Formula, Symmetry, System, Functional, Ionization potential [eV]
indium tantalate (InTaO4), "C2/m, #12", "(001)-oriented surface, from the bulk band edges", ML-HSE06, 7.74